Estimates for ideal, clean interfaces

- CoSn$_{2}$(101)/NdAlO$_{3}$(11$\bar{2}$0) stack: ML-r²SCAN+rVV10 (remark: this method failed a lab check: work of separation) ideal work of separation (W$_{sep}$) 0.73 J/m^2
- R-3m Ba3Nb2O8(0001) on I41/amd YVO4(110): ML-r²SCAN+rVV10 ideal work of separation (W$_{sep}$) 0.8 J/m^2
- Cs(100)/AuI(001) stack: ML-r²SCAN+rVV10 (remark: this method failed a lab check: work of separation) ideal work of separation (W$_{sep}$) 0.66 J/m^2
- P63/mmc Co(10-10) on P63/mmc Tc(10-11): ML-r²SCAN+rVV10 ideal work of separation (W$_{sep}$) 4.98 J/m^2
- Fd-3m LaRh2(100) on I41/a BaWO4(112): ML-r²SCAN+rVV10 (remark: this method failed a lab check: work of separation) ideal work of separation (W$_{sep}$) 1.02 J/m^2
- W$_{2}$B(211)/ZrSiSe(001) stack: ML-r²SCAN+rVV10 ideal work of separation (W$_{sep}$) 1.54 J/m^2
- Cd(10$\bar{1}$0)/Hf(10$\bar{1}$0) stack: ML-r²SCAN+rVV10 ideal work of separation (W$_{sep}$) 2.67 J/m^2
- Sr$_{3}$P$_{4}$(100)/InP(100) stack: ML-r²SCAN+rVV10 ideal work of separation (W$_{sep}$) 1.65 J/m^2
- InF$_{3}$(10$\bar{1}$4)/Ca$_{2}$Si(011) stack: ML-r²SCAN+rVV10 ideal work of separation (W$_{sep}$) 3.2 J/m^2
- NdTe(100)/BAsO$_{4}$(100) stack: ML-r²SCAN+rVV10 (remark: this method failed a lab check: work of separation) ideal work of separation (W$_{sep}$) 1.48 J/m^2
- Pnma LaYO3(100) on Ibam SiSe2(010): ML-r²SCAN+rVV10 ideal work of separation (W$_{sep}$) 0.37 J/m^2
- Pm-3m KMgH3(110) on Pnma Sb2S3(100): ML-r²SCAN+rVV10 ideal work of separation (W$_{sep}$) 0.45 J/m^2
- ScGe(001)/AgI(110) stack: ML-r²SCAN+rVV10 (remark: this method failed a lab check: work of separation) ideal work of separation (W$_{sep}$) 0.99 J/m^2
- LiZn(100)/MgB$_{2}$(10$\bar{1}$0) stack: ML-r²SCAN+rVV10 ideal work of separation (W$_{sep}$) 2.77 J/m^2
- PtGe$_{2}$(110)/CaHCl(001) stack: ML-r²SCAN+rVV10 (remark: this method failed a lab check: work of separation) ideal work of separation (W$_{sep}$) 0.24 J/m^2
- Ru(10$\bar{1}$0)/RbPrSe$_{2}$(0001) stack: ML-r²SCAN+rVV10 (remark: this method failed a lab check: work of separation) ideal work of separation (W$_{sep}$) 0.62 J/m^2
- Fm-3m SrS(100) on I4/mmm Sr4P2O(001): ML-r²SCAN+rVV10 ideal work of separation (W$_{sep}$) 0.53 J/m^2
- TiIr$_{3}$(100)/WC(10$\bar{1}$1) stack: ML-r²SCAN+rVV10 ideal work of separation (W$_{sep}$) 5.43 J/m^2
- CuS$_{2}$(110)/Cs$_{2}$ZrCl$_{6}$(110) stack: ML-r²SCAN+rVV10 (remark: this method failed a lab check: work of separation) ideal work of separation (W$_{sep}$) 0.19 J/m^2
- Pnma IrGe(001) on P42/nmc HfO2(001): ML-r²SCAN+rVV10 (remark: this method failed a lab check: work of separation) ideal work of separation (W$_{sep}$) 0.89 J/m^2
- PtTe$_{2}$(0001)/PdTe$_{2}$(0001) stack: ML-r²SCAN+rVV10 ideal work of separation (W$_{sep}$) 0.68 J/m^2
- cubic CdS(111)A/PbF$_{2}$(111) stack: ML-r²SCAN+rVV10 ideal work of separation (W$_{sep}$) 0.71 J/m^2
- Ag(111)/NiAs(10$\bar{1}$0) stack: ML-r²SCAN+rVV10 ideal work of separation (W$_{sep}$) 1.58 J/m^2
- Nb(110)/TiSe$_{2}$(0001) stack: ML-r²SCAN+rVV10 ideal work of separation (W$_{sep}$) 2.29 J/m^2